Machine-learning estimates, not calculations

Nb on Hf's site next to Ti on Hf's site in polar orthorhombic HfO2 was studied in surrogate HSE06, where its binding energy of the -4 complex equals -0.34 eV.
Se on Ge's site next to interstitial Li in SiGe, ordered as zinc blende (the real alloy is random) was studied in ML-HSE06, where its complex binding energy, Se_Ge(0) + Li_i(+1) → Se_Ge–Li_i(+1) equals 0.48 eV.
Within ML-estimated HSE06, the 1NN complex of In on the W sublattice with a single Ti atom replacing W in 2H-WSe2 (P63/mmc) is found to have a binding energy of the complex formed via In_W(-1) + Ti_W(0) → In_W–Ti_W(-1) of 0.13 eV.
Within estimated r2SCAN, Ge(Zn) diffusing via V(Zn) with charge 0 in zinc-blende ZnSe is found to have a rate-limiting migration barrier of 1.76 eV.
Interstitial Fe beside F substituting for C in 4H-SiC was studied in ML-predicted HSE06 (remark: shallow levels aren't counted), where its ε(+1/0) − E_V equals 2.3 eV.
Within ML-estimated HSE06, interstitial Cl next to interstitial H in 2H-AlN is found to have a binding energy (positive if they attract) (Cl_i(+1) + H_i(+1) → Cl_i–H_i(+2)) of -0.04 eV.
Lu on Al's site next to Si on Al's site in sapphire (Al2O3) was studied in ML-predicted HSE06 (remark: shallow levels aren't counted), where its energy of the +1/-1 transition above the valence band top equals 6.63 eV.
Within ML-estimated HSE06, a complex of substitutional Ag on the Si sublattice and an O atom occupying a Si site in diamond cubic Si (Fd-3m) is found to have a binding energy of the -1 complex of 2.46 eV.
Within estimated HSE06 hybrid DFT, C on As's site next to interstitial vanadium (V, which isn't a vacancy) in zinc-blende AlAs (F-43m) is found to have a pair binding energy (neutral pair from neutral constituents, positive means attraction) of 2.43 eV.
The nearest-neighbour configuration of Na on the Ga sublattice and Si at a site normally held by Ga in wurtzite GaN was studied in ML-predicted HSE06 (remark: shallow levels aren't counted), where its ε(0/-1) − E_V equals 0.8 eV.
Within ML-predicted HSE06, the Al_Si-Sn_Si complex in β-Si3N4 (remark: shallow levels aren't counted) is found to have a transition level below conduction band (-1/-3) of 1.14 eV.
A single Si atom replacing Zn adjacent to substitutional Cl on the O site in wurtzite ZnO was studied in estimated HSE06, where its binding energy with pair and constituents neutral equals -1.72 eV.
Within ML-estimated HSE06, Al at a Si site paired with substitutional Na on the Si sublattice in α-quartz SiO2 (remark: shallow levels aren't counted) is found to have a location of ε(-2/-3) above the valence band edge of 4.38 eV.
Within surrogate r2SCAN, Be migration by the interstitial mechanism in GaP (F-43m) (zinc-blende, charge +2) is found to have a kinetic barrier to long-range diffusion of 0.79 eV.
The Ca interstitial in the +2 charge state in rhombohedral LaAlO3 was studied in surrogate r2SCAN, where its migration barrier equals 1.51 eV.
Ge on Zr's site next to interstitial Cl in baddeleyite (ZrO2) was studied in ML-predicted HSE06, where its binding energy (positive if they attract) (between neutral defects) equals 0.75 eV.
Nitrogen in place of one oxygen atom paired with tellurium at an oxygen site in bixbyite Y2O3 was studied in surrogate HSE06 (remark: shallow levels aren't counted), where its thermodynamic charge transition level (+1/0) from the valence band equals 2.66 eV.
Mg on the Sn site paired with Mo in place of one Sn atom in rutile SnO2 (P42/mnm) was studied in estimated HSE06 (remark: shallow levels aren't counted), where its transition level above valence band (+2/+1) equals 0.11 eV.
Within surrogate r2SCAN, Nb_In bound to a nearest-neighbour In vacancy [-1] in InP (zinc-blende) is found to have a migration barrier of 1.81 eV.
Within ML-estimated r2SCAN, the interstitial Ga atom in charge state +1 in wurtzite BeO is found to have a migration enthalpy of 0.82 eV.
Within ML-predicted HSE06, a single Zn atom replacing Si and Sn substituting for Si side by side in Si2N2O (Cmc21) is found to have a binding energy (positive if they attract) (between neutral defects) of 0.36 eV.
A missing arsenic atom paired with interstitial iron in CuAu-I ordered InGaAs2 (P-4m2) (an ordered alloy) was studied in ML-predicted HSE06 (remark: shallow levels aren't counted), where its +2/+1 ionization level above the VBM equals 0.2 eV.
Within ML-predicted HSE06, a complex of Ge substituting for La and Zn replacing a La atom in hexagonal La2O3 (P-3m1) (remark: shallow levels aren't counted) is found to have a transition level for -4/-6 relative to the VBM of 5.15 eV.
Within ML-estimated HSE06, Ag on Ga's site next to interstitial Co in beta-Ga2O3 (C2/m) (remark: shallow levels aren't counted) is found to have a 0/-1 level, VBM-referenced of 3.41 eV.
Within surrogate HSE06, nitrogen on the boron site next to tungsten replacing a boron atom in bulk hexagonal BN is found to have a pair binding energy for a Fermi level at the conduction band's bottom of 1.92 eV.
A nearest-neighbor pair of a vacancy on the sulfur site and a Ba_Zn substitution in zinc-blende ZnS was studied in ML-estimated HSE06, where its binding energy associated with Ba_Zn(0) + v_S(-2) → Ba_Zn–v_S(-2) equals 1.19 eV.
Within ML-HSE06, K on the In sublattice adjacent to a single W atom replacing In in bixbyite In2O3 (Ia-3) (remark: shallow levels aren't counted) is found to have a thermodynamic charge transition level (+2/+1) from the valence band of 0.26 eV.
The 1NN complex of substitutional Ge on the Ga site with one Be atom in place of a host Ga atom in zinc-blende GaAs was studied in surrogate HSE06, where its defect-pair binding energy for Be_Ga(-1) + Ge_Ga(+1) → Be_Ga–Ge_Ga(0) equals 0.27 eV.
The I_Si–V_Si complex in NiSi (orthorhombic) was studied in estimated r2SCAN, where its long-range migration barrier equals 1.9 eV.
Within ML-estimated HSE06, the nearest-neighbour pair of the Be interstitial and interstitial Li in diamond (remark: shallow levels aren't counted) is found to have a ε(0/-1) above the valence band maximum of 5.07 eV.
The nearest-neighbour configuration of Sb substituting for Sr and the Si-on-Sr substitution in antiferrodistortive SrTiO3 was studied in surrogate HSE06 (remark: shallow levels aren't counted), where its ε(+1/-1) measured down from the conduction band edge equals 0.22 eV.
A single Si atom replacing B next to one Na atom in an interstitial position in cubic BAs (F-43m) was studied in ML-predicted HSE06, where its binding energy with the Fermi level at the valence band's top equals -0.43 eV.